| compound | space group | functional | result |
|---|---|---|---|
| Na7Cd3Si4BO16 | Pm | ML-r²SCAN | predicted bandgap 3.2 eV |
| BaSnGePAs | R3m | ML-r²SCAN | mean κ_lat at 300 K with no phonon–isotope scattering (r2SCAN phonon BTE) 3 W/(m·K) |